## BaCuScSe3 (P21/m)
ML-HSEsol results
high-frequency dielectric constant: 6.7

## AgHg2AlTe4 (Cmm2)
ML-r2SCAN and r2SCAN+rVV10 results
high-frequency dielectric constant: 10

## Zn3BaO4 (#31)
ML-HSE06 results
high-frequency dielectric constant: 3.7

## CsAl2SiAgTe9 (#15)
ML-r2SCAN results
r2SCAN high-frequency relative permittivity: 7.9

## BiLi7Se2 (#194)
ML-r2SCAN results
high-frequency dielectric constant: 5.8

## AlIn2Ga9Sb12 (P-43m)
ML-HSE06 results
high-frequency dielectric constant: 14

## C8H12MgN2O8 (#14)
ML-r2SCAN results
high-frequency dielectric constant: 2.5

## CdMgH2BrCl (#129)
ML-r2SCAN and r2SCAN+rVV10 results
high-frequency dielectric constant: 3.6

## ZnTeI3 (#26)
ML-HSE06 results
high-frequency dielectric constant: 5.7

## La2Sr2O5 (P42/m)
ML-r2SCAN results
r2SCAN high-frequency relative permittivity: 3.9

## Zn3(BO3)(SbO4) (Cm)
ML-HSE06 results
high-frequency dielectric constant: 3.4

## GeSi2Se6 (#162)
ML-r2SCAN and r2SCAN+rVV10 results
high-frequency dielectric constant: 10